Compound, Symmetry, Case, Method, Remark, Result
I4mm Pb2ZrTiO6(110) [perovskite (100)] on P21/m TiS3(001), -, -, ML-r²SCAN+rVV10 with HSE06 band edges, -, band offset VBM(Pb2ZrTiO6) − VBM(TiS3) 0.29 eV
Ba3Al12S20, Pmn21, -, ML-r2SCAN, -, shear modulus G 22.9 GPa
Th2UPo2O10, R3, "V_O⁰ defect, in the oxygen-rich limit", ML-r²SCAN+U, -, formation energy E_f 3.30 eV
Fe3Si on amorphous HfO2, -, -, ML-r2SCAN, a learned potential made the glass; this method failed a lab check, effective work function (EWF) 4.17 eV
Co57Zr43 metallic glass, -, -, ML-r2SCAN, a learned potential made the glass; the modulus is about 15% above a fully relaxed glass's, Young's modulus (Y) 100 GPa
fcc Cu(100) on a cubic GaSb(110) substrate, -, -, ML-r²SCAN+rVV10 with HSE06 band edges, this method failed a lab check, n-type SBH 0.45 eV
V3Sb on amorphous ZrO2 with 7 O/nm² between them, -, -, ML-r2SCAN, a learned potential made the glass, work of separation W_sep without relaxation 2.61 J/m²
Lu on N-terminated diamond(110), -, -, ML-r2SCAN, -, interface energy E_int 2.78 J/m²
LiBaP, P63/mmc, -, ML-r²SCAN+rVV10, without LO-TO splitting, highest phonon wavenumber at q = 0 (without LO–TO splitting) 371 1/cm
NiTeO, Pnma, -, ML-r2SCAN, -, shear modulus G 30.1 GPa
Sr2GeAs2, Pnma, -, ML-r²SCAN+rVV10, -, "average LTC at 300 K excluding isotope scattering, from r2SCAN Boltzmann transport calculations 2.37 W/(m K)"
Cs2NaTaGa2Te7, P-1, calculated at 300 K, ML-r²SCAN+rVV10, -, κ_lat without phonon-isotope scattering 0.290 W/(m K)
BaNiO2, Cmcm, "C_O defect, in the growth regime where the defect forms most readily", ML-r²SCAN with HSE06 band edges, further charges may be stable, formation energy (E_F = E_g/2) 4.47 eV
NaMn3V9NiO21, Pm, -, ML-r2SCAN, -, average electron effective mass 7.1 m0
ZnBe13S15, Cm, "Be vacancy migration, ion charge: 1, path: the easiest", ML-r²SCAN on a learned potential's paths, -, migration barrier 1.40 eV
Ti3FeIr4, P4/mmm, -, ML-r2SCAN, -, predicted VBM–CBM gap 0.00 eV
LaZr3Zn3Ru2, P-3m1, -, ML-r2SCAN, -, Drude plasma frequency 3.25 eV
Mg3Zn2Bi4S6O5, P-1, -, ML-r²SCAN+D4, -, shear modulus G 28.3 GPa
SrTi4N6, C2/m, -, ML-HSE06, -, predicted VBM–CBM gap 1.72 eV
PdSb2 on InP(001), -, -, ML-r²SCAN with HSE06 band edges, this method failed a lab check, n-type SBH 0.55 eV
ZnSn, P63/mmc, -, ML-PBEsol + SOC, -, resistivity ρ at 300 K 10.3 uOhm cm
Y2Te2S, Ibam, -, ML-r²SCAN and r²SCAN+rVV10, -, total (electronic + ionic) dielectric constant 19.8
amorphous Ge42As17Se41, -, -, ML-r²SCAN+rVV10, a learned potential made the glass, formation energy -0.07 eV atom⁻¹
MoN on top of ZnTe(110), -, -, ML-r2SCAN, -, interface energy E_int -2.00 J/m²